Estimates for ideal, clean interfaces

{"compound": "R-3m SrZrN2(10-14) on Immm Li2PdO2(011)", "method": "ML-r2SCAN+rVV10", "work of interfacial separation [J m-2]": 0.77}
{"compound": "P-62m TaN(11-20) on Fm-3m ThGe(100)", "method": "ML-r2SCAN+rVV10", "work of interfacial separation [J m-2]": 2.09}
{"compound": "PdHg(101) [P4/mmm]/RbAlF4(100) [P4/mbm] interface", "method": "ML-r2SCAN+rVV10", "remark": "this method failed a lab check: work of separation", "work of interfacial separation [J m-2]": 0.39}
{"compound": "NbRuSb(110) [F-43m]/SiB3(010) [Imma] interface", "method": "ML-r2SCAN+rVV10", "work of interfacial separation [J m-2]": 2.64}